Estimated by a model fitted to DFT

MnIr(101) [P4/mmm] covered by Zr(10-10) [P63/mmc] by ML-estimated r2SCAN+rVV10 -> work per unit area to separate the interface into two free surfaces 4.22 J/m2
R-3m Bi4Te3(10-14) on R-3m KLaS2(0001) by ML-estimated r2SCAN+rVV10 -> work per unit area to separate the interface into two free surfaces 0.23 J/m2
ZnGeP2(110) [I-42d] covered by LiBr(110) [Fm-3m] by ML-estimated r2SCAN+rVV10 -> work per unit area to separate the interface into two free surfaces 0.62 J/m2
Fe2O3(0001) [R-3c] covered by Pd(111) [Fm-3m] by ML-estimated r2SCAN+rVV10 (remark: this method failed a lab check: work of separation) -> work per unit area to separate the interface into two free surfaces 2.08 J/m2
Ce(111) on WO3(010) (monoclinic tungsten trioxide structure) by ML-estimated r2SCAN+rVV10 (remark: this method failed a lab check: a work of adhesion's change between two substrates) -> reversible work per unit area to separate the interface into two free surfaces 3.06 J/m2
NbAu2(10-11) [P6/mmm] covered by SrAg5(11-21) [P6/mmm] by ML-estimated r2SCAN+rVV10 -> work per unit area to separate the interface into two free surfaces 2.38 J/m2
C2/m Ta2Te3(20-1) on Fm-3m Ir2P(111) by ML-estimated r2SCAN+rVV10 -> work per unit area to separate the interface into two free surfaces 1.1 J/m2
Tc(10-10) [P63/mmc] covered by PdGe(011) [Pnma] by ML-estimated r2SCAN+rVV10 -> work per unit area to separate the interface into two free surfaces 3.16 J/m2
ErMg(110) [Pm-3m] covered by BaAg5(11-21) [P6/mmm] by ML-estimated r2SCAN+rVV10 -> work per unit area to separate the interface into two free surfaces 1.94 J/m2
Ta2C(0001) [P-3m1] covered by Ti3O(0001) [P-31c] by ML-estimated r2SCAN+rVV10 -> work per unit area to separate the interface into two free surfaces 5.22 J/m2
Cu(100) [Fm-3m] covered by YbHg(100) [Pm-3m] by ML-estimated r2SCAN+rVV10 -> work per unit area to separate the interface into two free surfaces 2.65 J/m2
SrTiO3(110) [Pm-3m] covered by Rb2O(110) [Fm-3m] by ML-estimated r2SCAN+rVV10 -> work per unit area to separate the interface into two free surfaces 0.74 J/m2